Machine-learning estimates, not calculations

ML-r²SCAN+rVV10 gives rhombohedral Bi2Se3(0001) with a SiO2(100) [P43212] overlayer a separation work of 0.8 J/m^2.
ML-r²SCAN+rVV10 gives P63/mmc MoTe2(0001) on Pnma BaCl2(100) a separation work of 0.21 J/m^2.
ML-r²SCAN+rVV10 predicts that tetragonal NbP(103) with a CaF2-type NiSi2(111) overlayer has a separation work of 1.95 J/m^2.
ML-r²SCAN+rVV10 predicts that monoclinic Sb2AsS2(20-1) with a 3C-Ag(111) overlayer (remark: this method failed a lab check: work of separation) has a separation work of 0.86 J/m^2.
ML-r²SCAN+rVV10 gives P4/mmm Ba2Nb5O9(001) on P-4m2 AlGaAs2(001) [zincblende (100)] (remark: this method failed a lab check: work of separation) a separation work of 1.28 J/m^2.
ML-r²SCAN+rVV10 predicts that tetragonal SrS2(112) with a hexagonal LaGa2(10-11) overlayer (remark: this method failed a lab check: work of separation) has a separation work of 1.51 J/m^2.
ML-r²SCAN+rVV10 gives trigonal HfS2(0001) with a body-centered cubic W(100) overlayer (remark: this method failed a lab check: work of separation) a separation work of 2.09 J/m^2.
ML-r²SCAN+rVV10 gives P4/mmm MnPt(001) on Fm-3m Au(111) a separation work of 3.35 J/m^2.
ML-r²SCAN+rVV10 predicts that P63/mmc Hf2S(10-12) on Fddd InOF(011) (remark: this method failed a lab check: work of separation) has a separation work of 3.24 J/m^2.
ML-r²SCAN+rVV10 predicts that P42/mnm FeF2(110) on F-43m BP(100) has a separation work of 1.18 J/m^2.
ML-r²SCAN+rVV10 predicts that orthorhombic SrZnO2(101) with a cubic YH2(111) overlayer (remark: this method failed a lab check: work of separation) has a separation work of 1.13 J/m^2.
ML-r²SCAN+rVV10 gives Fm-3m Ac(100) on Pm-3m TbHg(100) a separation work of 2.05 J/m^2.
ML-r²SCAN+rVV10 predicts that Fm-3m YSe(100) on Ccce AuSn4(010) has a separation work of 1.24 J/m^2.
ML-r²SCAN+rVV10 predicts that R-3 ZnPdF6(01-12) on Fm-3m ZrO2(110) has a separation work of 1.02 J/m^2.
ML-r²SCAN+rVV10 predicts that orthorhombic K2Se3(010) with a marcasite-type NiSb2(010) overlayer (remark: this method failed a lab check: work of separation) has a separation work of 0.46 J/m^2.
ML-r²SCAN+rVV10 predicts that I4/mcm Ta2Si(101) on Pm-3m Ti3AlC(100) has a separation work of 4.07 J/m^2.
ML-r²SCAN+rVV10 predicts that kesterite-type Cu2ZnSnS4(100) with a B2 TmTl(100) overlayer (remark: this method failed a lab check: work of separation) has a separation work of 3.31 J/m^2.
ML-r²SCAN+rVV10 predicts that P63/mmc ZrNi3(10-10) on P-3c1 Mg4Nb2O9(0001) (remark: this method failed a lab check: work of separation) has a separation work of 1.78 J/m^2.
ML-r²SCAN+rVV10 predicts that I4/mmm In(001) on Pm-3m HoHg(100) has a separation work of 2.2 J/m^2.
ML-r²SCAN+rVV10 predicts that cubic CoCr2O4(110) with a cubic Ti2C(110) overlayer (remark: this method failed a lab check: work of separation) has a separation work of 5.03 J/m^2.
ML-r²SCAN+rVV10 predicts that orthorhombic BaBr2(001) with a rhombohedral ZnPtF6(01-12) overlayer has a separation work of 0.37 J/m^2.
ML-r²SCAN+rVV10 gives orthorhombic ZrPtGe(100) with a tetragonal Ni2B(101) overlayer a separation work of 4.41 J/m^2.
ML-r²SCAN+rVV10 predicts that orthorhombic MgB4(101) with a rock-salt NbN(100) overlayer (remark: this method failed a lab check: work of separation) has a separation work of 2.28 J/m^2.
ML-r²SCAN+rVV10 gives tetragonal Ta2Se(001) with a tetragonal Ti5Si4(001) overlayer a separation work of 1.31 J/m^2.
ML-r²SCAN+rVV10 predicts that cubic MgAl2O4(100) with a monoclinic Ni3Sn4(100) overlayer (remark: this method failed a lab check: work of separation) has a separation work of 1.42 J/m^2.
ML-r²SCAN+rVV10 predicts that pyrite-type PtAs2(110) with a cubic CoAl(110) overlayer (remark: this method failed a lab check: work of separation) has a separation work of 2.44 J/m^2.
ML-r²SCAN+rVV10 predicts that cubic PrB6(111) with an orthorhombic CaTi2O4(010) overlayer has a separation work of 1.78 J/m^2.
ML-r²SCAN+rVV10 gives hexagonal Y5Ge3(10-10) with a rock-salt ThGe(100) overlayer a separation work of 1.94 J/m^2.
ML-r²SCAN+rVV10 predicts that triclinic HfZrO4(101) [baddeleyite (-101)] with a tetragonal Li2CN2(101) overlayer has a separation work of 1.22 J/m^2.
ML-r²SCAN+rVV10 predicts that cubic Mg2Si(110) with a hexagonal NbB2(10-11) overlayer (remark: this method failed a lab check: work of separation) has a separation work of 2.26 J/m^2.
ML-r²SCAN+rVV10 predicts that Pm-3m NbIr3(100) on I4/mmm WSi2(110) has a separation work of 5.44 J/m^2.
ML-r²SCAN+rVV10 gives cubic Fe4N(111) with a rhombohedral Bi(0001) overlayer a separation work of 1.97 J/m^2.